Surrogate-model predictions for possibly hypothetical materials (not first-principles results):

Pt$_{5}$SnAg (I4/mmm), (112) slab | ML-RPBE | nitrogen adsorption energy calculated with the RPBE functional 0.5 eV